Please note that all values here are machine-learned estimates of the indicated method's results, not actual calculations or measurements. Some random noise has been added.

With exchange and correlation described by estimated r²SCAN, the best-site segregation energy (interface minus semiconductor interior) for an interstitial Cu atom at the interface between MgGa2 (relaxed from COD 1523559) and Si(111) (remark: an idealized interface) is about -1.6 eV.
The estimated r²SCAN number for the interfacial segregation energy of the Au/Ge(111) interface with Ti at an interstitial site (remark: an idealized interface) is -2.4 eV.
The estimated r²SCAN functional places the minimum segregation energy (interface minus semiconductor interior, at the most favourable site) for the amorphous ZrO1.71N0.19/SiGe3(001) interface with a single Ni interstitial (remark: an idealized interface; a learned potential made the glass) at about -0.6 eV.
Density functional theory with estimated r²SCAN puts the dopant segregation energy (best interface site relative to the semiconductor interior, negative if the interface is preferred) for an interface between Ni2Si and Ge(111) containing an interstitial Fe atom (remark: an idealized interface) at about -2.3 eV.
Density functional theory with estimated r²SCAN puts the segregation energy (minimum dopant energy over interface sites minus its energy within the semiconductor) for substitutional N on the Si site at the interface between Mo3Ga and Si(111) (remark: an idealized interface) at about -2.29 eV.
